# Learned estimates of DFT results

With ML-r²SCAN+rVV10, we obtain for a-(SiO2)0.679(B2O3)0.154(P2O5)0.128(BaO)0.038 (remark: a learned potential made the glass) a volumetric mass density of 2.32 g/cc.
Calculations on a-(Ta2O5)0.429(HfO2)0.571 with ML-r²SCAN+rVV10 (remark: a learned potential made the glass) yield a volumetric mass density of 8.30 g/cc.
With ML-r²SCAN+rVV10, we obtain for amorphous Nb60Ge27Al13 oxide (remark: a learned potential made the glass) a volumetric mass density of 3.98 g/cc.
Calculations on a-(Ga2O3)0.626(ZnO)0.211(SnO2)0.163 with ML-r²SCAN+rVV10 (remark: a learned potential made the glass) yield a volumetric mass density of 5.47 g/cc.
With ML-r²SCAN+rVV10, we obtain for a-Si0.59Y0.33Mg0.08O1.068N0.458 (remark: a learned potential made the glass) a volumetric mass density of 3.69 g/cc.
With ML-r²SCAN+rVV10, we obtain for a-Sb27Se73 (remark: a learned potential made the glass) a volumetric mass density of 4.97 g/cc.
With ML-r²SCAN+rVV10, we obtain for amorphous Ge82Ba12Si6 oxide (remark: a learned potential made the glass) a volumetric mass density of 4.08 g/cc.
Calculations on amorphous Hf74Si26 oxynitride with 42% N with ML-r²SCAN+rVV10 (remark: a learned potential made the glass) yield a volumetric mass density of 8.29 g/cc.
Calculations on a-(La2O3)0.25(ZrO2)0.5(HfO2)0.25 with ML-r²SCAN+rVV10 (remark: a learned potential made the glass) yield a volumetric mass density of 6.54 g/cc.
Calculations on a-Si0.88Ca0.12O1.123N0.505 with ML-r²SCAN+rVV10 (remark: a learned potential made the glass) yield a volumetric mass density of 2.62 g/cc.
Calculations on a-(HfO2)0.804(Ta2O5)0.117(BaO)0.078 with ML-r²SCAN+rVV10 (remark: a learned potential made the glass) yield a volumetric mass density of 8.80 g/cc.
With ML-DFT-r2SCAN, we obtain for Fe71Sc11Ni7P11 metallic glass (remark: a learned potential made the glass) a volumetric mass density of 6.67 g/cc.
Calculations on amorphous Hf55Ga8Se37 with ML-r²SCAN+rVV10 (remark: a learned potential made the glass) yield a volumetric mass density of 10.79 g/cc.
With ML-r²SCAN+rVV10, we obtain for a-(La2O3)0.42(TiO2)0.473(Nb2O5)0.107 (remark: a learned potential made the glass) a volumetric mass density of 5.48 g/cc.
With ML-r²SCAN+rVV10, we obtain for amorphous Co96Mg4 oxide (remark: a learned potential made the glass) a volumetric mass density of 5.57 g/cc.
With ML-r²SCAN+rVV10, we obtain for amorphous Sb23As12Ge14Se51 (remark: a learned potential made the glass) a volumetric mass density of 4.90 g/cc.
Calculations on a-In22As26Se46S6 with ML-r²SCAN+rVV10 (remark: a learned potential made the glass) yield a volumetric mass density of 5.00 g/cc.
Calculations on a-(WO3)0.611(P2O5)0.208(Nb2O5)0.181 with ML-r²SCAN+rVV10 (remark: a learned potential made the glass) yield a volumetric mass density of 4.22 g/cc.
With ML-r²SCAN+rVV10, we obtain for a-Ge29As15Se56 (remark: a learned potential made the glass) a volumetric mass density of 4.38 g/cc.
Calculations on amorphous Ta48Ti35Al17 oxide with ML-r²SCAN+rVV10 (remark: a learned potential made the glass) yield a volumetric mass density of 5.93 g/cc.
Calculations on amorphous Nb55Ti16Ta16W13 oxide with ML-r²SCAN+rVV10 (remark: a learned potential made the glass) yield a volumetric mass density of 4.83 g/cc.
Calculations on a-Ga21Ge16Si33Te30 with ML-r²SCAN+rVV10 (remark: a learned potential made the glass) yield a volumetric mass density of 4.70 g/cc.
Calculations on a-Si0.95Ba0.05O1.165N0.523 with ML-r²SCAN+rVV10 (remark: a learned potential made the glass) yield a volumetric mass density of 2.72 g/cc.
Calculations on Zr92In8 metallic glass with ML-r²SCAN+rVV10 (remark: a learned potential made the glass) yield a volumetric mass density of 6.58 g/cc.